Surrogate-model predictions

When the Cu_Hf-La_Hf complex in m-HfO2 is calculated with ML-predicted HSE06, the binding energy of the -4 complex is -0.13 eV. When F on the O sublattice next to Ba substituting for Ga in β-Ga2O3 (C2/m) is calculated with estimated HSE06, the binding energy associated with Ba_Ga(-1) + F_O(+1) → Ba_Ga–F_O(0) is 1.06 eV. When a nearest-neighbor pair of an extra, interstitial beryllium atom and a lanthanum atom occupying a boron site in h-BN (P63/mmc) is calculated with ML-predicted HSE06, the E_B (neutral) is 1.45 eV. We ran estimated HSE06 on the 1NN complex of an interstitial H atom with interstitial Li in wurtzite GaN and found that its binding energy of the pair in charge state 0 is 1.02 eV. When a vanadium interstitial complexed with a sodium interstitial in quartz (SiO2) (No. 154) is calculated with surrogate HSE06, the binding energy (positive if they attract) (Na_i(+1) + vanadium_i(+1) → Na_i–vanadium_i(+2)) is -0.92 eV. We ran estimated HSE06 on a nearest-neighbor pair of substitutional Si on the Al sublattice and Mn substituting for Al in wurtzite AlN and found that its binding energy when E_F lies at the conduction band's bottom is 0.55 eV. When the first-neighbour pair formed by substitutional Sn on the Si site and one Cr atom in an interstitial position in 3C-SiC (F-43m) is calculated with surrogate HSE06, the neutral complex dissociation energy is 0.06 eV. We ran ML-HSE06 on a complex of a Ti atom occupying an Al site and interstitial K in α-Al2O3 and found that its binding energy for all-neutral constituents is 2.75 eV. When substitutional Se on the O site as a nearest neighbour of F at an interstitial site in monoclinic ZrO2 is calculated with ML-HSE06, the charge-conserving binding energy for Se_O(+2) + F_i(0) → Se_O–F_i(+2) is 1.56 eV. When the Ge_Ce substitutional defect and Ta substituting for Ce side by side in ceria (CeO2) (Fm-3m) is calculated with surrogate HSE06, the binding energy, neutral complex from neutral partners is 0.48 eV. When a Ni atom at an interstitial site next to an extra, interstitial Si atom in Si-I is calculated with ML-predicted HSE06, the pair binding energy for a Fermi level at the conduction band's bottom is 0.84 eV. We ran surrogate HSE06 on the Al-on-Ge substitution in the first coordination shell of Nb substituting for Ge in tetragonal GeO2 and found that its binding energy (positive if they attract) (Fermi level at the valence band's top) is 0.26 eV. When C substituting for Ga paired with a single Li interstitial at nearest-neighbour distance in zinc-blende GaP is calculated with surrogate HSE06, the neutral complex dissociation energy is 1.55 eV. We ran ML-predicted HSE06 on N on O's site next to Sr on Sn's site in rutile SnO2 (P42/mnm) and found that its binding energy of the +2 complex is 3.62 eV. We ran estimated HSE06 on the nearest-neighbour configuration of one Zr atom in place of a host In atom and the Cd_Ga substitutional defect in CuAu-I ordered InGaAs2 (an ordered alloy) and found that its binding energy when E_F lies at the valence band's top is 0.3 eV. We ran ML-predicted HSE06 on a nearest-neighbor pair of interstitial H and Y replacing a Ga atom in zinc-blende GaAs and found that its binding energy (positive if they attract) (between neutral defects) is 0.3 eV. We ran ML-HSE06 on Cl occupying one O site directly beside the Ge-on-Cu substitution in cuprite Cu2O and found that its binding energy (positive if they attract) (Cl_O(-1) + Ge_Cu(+1) → Cl_O–Ge_Cu(0)) is 0.9 eV. When C on Zn's site next to a vacancy of O in wurtzite ZnO (P63mc) is calculated with estimated HSE06, the neutral-state association energy is 0.91 eV. When a single C atom replacing Sn immediately neighbouring one Si atom in place of a host Sn atom in romarchite (SnO) is calculated with ML-HSE06, the fixed-charge binding energy for C_Sn(+2) + Si_Sn(0) → C_Sn–Si_Sn(+2) is 0.51 eV. When the Sn-on-Si substitution as a nearest neighbour of a single Si vacancy in beta-Si3N4 (P63/m) is calculated with surrogate HSE06, the binding energy with pair and constituents neutral is 0.92 eV. We ran surrogate HSE06 on a nearest-neighbor pair of substitutional sodium on the molybdenum sublattice and carbon at a sulfur site in bulk 2H-MoS2 and found that its binding energy for E_F pinned at the conduction band's bottom is -0.24 eV. When substitutional Sr on the In site and Cl occupying one O site on neighbouring sites in bixbyite In2O3 is calculated with ML-HSE06, the Fermi-level-dependent binding energy at the host's own trapped hole's level is 0.09 eV. When Se substituting for S immediately neighbouring Nb at a site normally held by W in 2H-WS2 (P63/mmc) is calculated with surrogate HSE06, the neutral complex dissociation energy is -0.06 eV. We ran surrogate HSE06 on the C_O substitutional defect paired with the Mo-on-Be substitution at nearest-neighbour distance in wurtzite BeO and found that its complex binding energy for total charge -1 is 3.51 eV. When the Zn_Ti-Na_i complex in rutile TiO2 (P42/mnm) is calculated with surrogate HSE06, the stabilization energy of the pair in Zn_Ti(+1) + Na_i(+1) → Zn_Ti–Na_i(+2) is 0.23 eV. We ran ML-estimated HSE06 on the Ga interstitial and an empty Zn lattice site on neighbouring sites in InGaZnO4 (P2/m) (an ordered alloy) and found that its neutral-state association energy is 7.78 eV. We ran ML-predicted HSE06 on a Be atom at an interstitial site next to a Fe interstitial in diamond-cubic Ge (Fd-3m) and found that its charge-neutral pair binding energy is 0.66 eV. We ran surrogate HSE06 on the first-neighbour pair formed by the Ge-on-C substitution and one O atom in an interstitial position in diamond and found that its defect-pair binding energy for Ge_C(0) + O_i(0) → Ge_C–O_i(0) is 0.03 eV. We ran estimated HSE06 on the F_i-O_i pair in orthorhombic Si2N2O and found that its energy lowering upon pairing, F_i(-1) + O_i(0) → F_i–O_i(-1) is 1.05 eV. When Si on the Zr site beside a C atom occupying an O site in HfZrO4 (Pc) (an ordered alloy) is calculated with estimated HSE06, the binding energy associated with C_O(+4) + Si_Zr(0) → C_O–Si_Zr(+4) is 2.94 eV.